compound & symmetry & theory & E$_{form}$ [eV per atom] \\
\hline
La$_{16}$Ni$_7$FeO$_{24}$F$_{16}$ & P1 & ML-r2SCAN+U & -3.37 \\
Zr7TcO16 & P1 & ML-r²SCAN & -3.44 \\
CaAuF$_6$ & P$\bar{1}$ & ML-r²SCAN & -2.23 \\
Ti$_2$W$_2$C$_3$ & C2/m & ML-r²SCAN & -0.58 \\